ML-r²SCAN gives Y2Cu2Ga3 in C2/m an interband ε2 (3 eV) of 12.2. ML-r²SCAN predicts that Y6Pd5Cu in Immm, No. 71 has an interband ε2 (3 eV) of 4.95. ML-r²SCAN gives Y2WGa2 in C2/m, No. 12 an interband ε2 (3 eV) of 12.1. ML-r²SCAN predicts that La4Ge2C in Cmce, No. 64 has an interband ε2 (3 eV) of 12.2. ML-r²SCAN gives Sc4NbV2Ni2Au6 in I-4m2 an interband ε2 (3 eV) of 13.6. ML-r²SCAN gives La6InGa in P4/mmm, No. 123 an interband ε2 (3 eV) of 9.2. ML-r²SCAN gives Tc7CN2 in P-6m2, No. 187 an interband ε2 (3 eV) of 30.8. ML-r²SCAN gives NbNi4Cr3 in R-3m, No. 166 an interband ε2 (3 eV) of 22.1.